Formula  Method  Remark  CBO (second layer − the first layer) [eV]
KTaO3/BaxCa1−xTiO3 (x = 0.5) interface on AgNbO3(001)  an ML model of a dielectric-dependent hybrid with spin–orbit coupling  this method failed a lab check  0.0
LaScO3/Ba0.5Sr0.5Sn0.75Ge0.25O3 on K0.5Na0.5Ta0.75Nb0.25O3(001)  an ML model of a dielectric-dependent hybrid with spin–orbit coupling  this method failed a lab check  -3.3
β-Al0.25In0.25Ga1.5O3/β-(InxGa1−x)2O3 (x = 0.25) interface on β-AlIn0.25Ga0.75O3(010)  an ML model of a dielectric-dependent hybrid with spin–orbit coupling  this method failed a lab check  -0.5
SrxPb1−xGeO3 (x = 0.5)/LaAlxIn1−xO3 (x = 0.5) interface on LaAl0.5Ga0.5O3(001)  an ML model of a dielectric-dependent hybrid with spin–orbit coupling  this method failed a lab check  3.9
LaLuO3/Sr0.5Ca0.5Hf0.25Sn0.75O3 interface on SrZr0.25Sn0.75O3(001)  an ML model of a dielectric-dependent hybrid with spin–orbit coupling  this method failed a lab check  -2.4
PbZrO3/K0.5Ag0.5NbO3 on La0.5Y0.5ScO3(001)  an ML model of a dielectric-dependent hybrid with spin–orbit coupling  this method failed a lab check  -1.1
β-(InxGa1−x)2O3 (x = 0.125)/β-Al1.25In0.5Ga0.25O3 interface on β-Al0.25In0.25Ga1.5O3(001)  an ML model of a dielectric-dependent hybrid with spin–orbit coupling  this method failed a lab check  0.6
β-(AlxGa1−x)2O3 (x = 0.75)/β-Ga2O3 interface on β-Al1.25Ga0.75O3(001)  an ML model of a dielectric-dependent hybrid with spin–orbit coupling  this method failed a lab check  -1.4
SrZrxHf1−xO3 (x = 0.25)/CaZrxTi1−xO3 (x = 0.5) interface on AgNbO3(001)  an ML model of a dielectric-dependent hybrid with spin–orbit coupling  this method failed a lab check  -1.2
PbZrxTi1−xO3 (x = 0.25)/CaHfO3 interface on Ba0.5Ca0.5Hf0.25Sn0.75O3(001)  an ML model of a dielectric-dependent hybrid with spin–orbit coupling  this method failed a lab check  2.9
BiLuO3/PbHfO3 interface on Ba0.5Pb0.5Hf0.75Ge0.25O3(001)  an ML model of a dielectric-dependent hybrid with spin–orbit coupling  this method failed a lab check  -0.3
SrxCa1−xSnO3 (x = 0.5)/Ba0.5Pb0.5Hf0.25Sn0.75O3 interface on PbTiO3(001)  an ML model of a dielectric-dependent hybrid with spin–orbit coupling  this method failed a lab check  0.2